Approximate values from a learned model for possibly hypothetical materials:

| Compound | Functional | Remark | Result |
|---|---|---|---|
| CoAl(110)/Si-terminated Mo$_{5}$Si$_{3}$(110) | ML-r2SCAN+rVV10 | this method failed a lab check | work of separation 3.5 J/m² |
| Sn-doped Ti at 450 K | ML-r²SCAN | - | free energy of segregation to grain boundaries -0.2 eV |